Surrogate-model predictions

Task: estimate the surrogate HSE06 result for Sn in place of one Zn atom next to interstitial K in zinc-blende ZnS in F-43m.
Answer: binding energy (positive if they attract) (Fermi level at mid-gap) -0.13 eV

Q: What does surrogate HSE06 give for Mg on Ga's site next to a vacancy of Ga in wurtzite GaN?
A: The pair binding energy (Mg_Ga(-1) + v_Ga(-3) → Mg_Ga–v_Ga(-4)) is -1.33 eV.

Task: estimate the estimated HSE06 result for In replacing a Ga atom paired with Mo at a Ga site in β-Ga2O3 in C2/m.
Answer: charge-neutral pair binding energy 0 eV

Task: estimate the estimated HSE06 result for the Cl interstitial directly beside substitutional W on the Ga site in zinc-blende GaAs (remark: shallow levels aren't counted).
Answer: ε(+2/+1) referenced to the valence band edge 0.4 eV

Task: estimate the ML-estimated HSE06 result for the Hf vacancy beside Be substituting for Hf in HfZrO4 in Pc (an ordered alloy).
Answer: charge-neutral pair binding energy 1.78 eV

Q: What does ML-HSE06 give for Mn at an interstitial site and As at a site normally held by Si on neighbouring sites in 4H-SiC (remark: shallow levels aren't counted)?
A: The transition level for +2/+1 relative to the VBM is 1.52 eV.

Task: estimate the ML-HSE06 result for the +2 state of diffusing Si interstitials in bulk 2H-WSe2.
Answer: migration enthalpy 1.26 eV

Q: What does estimated r2SCAN give for diffusing Se interstitials in charge state 0 in TiO2 (rutile)?
A: The migration energy is 0.98 eV.

Q: What does estimated HSE06 give for a single P atom replacing O next to one Sn atom in place of a host Cu atom in cuprite (Cu2O)?
A: The energy released by the reaction P_O(-1) + Sn_Cu(+1) → P_O–Sn_Cu(0) is 1.05 eV.

Task: estimate the ML-predicted HSE06 result for substitutional Li on the Be sublattice next to a K_i interstitial in wurtzite BeO.
Answer: association energy for Li_Be(0) + K_i(+1) → Li_Be–K_i(+1) 0.46 eV

Q: What does estimated HSE06 give for a Mg_Mo substitution paired with interstitial nickel in bulk 2H-MoS2?
A: The binding energy associated with Mg_Mo(-2) + Ni_i(+1) → Mg_Mo–Ni_i(-1) is 1.35 eV.

Q: What does ML-predicted HSE06 give for the Ca-on-Hf substitution directly beside the Li-on-Hf substitution in m-HfO2?
A: The binding energy (attraction positive) for Ca_Hf(-2) + Li_Hf(-1) → Ca_Hf–Li_Hf(-3) is 0.52 eV.

Q: What does estimated HSE06 give for substitutional germanium on the gallium sublattice next to a nitrogen atom occupying an antimony site in zinc-blende GaSb in F-43m (remark: shallow levels aren't counted)?
A: The +1/0 level relative to the VBM is 0.51 eV.

Task: estimate the ML-predicted HSE06 result for the 1NN complex of an extra Li atom between lattice sites with F occupying one O site in hexagonal La2O3 (remark: shallow levels aren't counted).
Answer: ε(0/-2) above the valence band maximum 5.12 eV

Task: estimate the estimated HSE06 result for vacancy-mediated W_Cd (V_Cd partner) with charge -3 in zinc-blende CdTe.
Answer: kinetic barrier to long-range diffusion 1.56 eV

Q: What does ML-HSE06 give for the Nb_Si substitutional defect next to substitutional Ca on the Si site in beta-Si3N4 in P63/m (remark: shallow levels aren't counted)?
A: The ε(-1/-2) above the valence band maximum is 4.38 eV.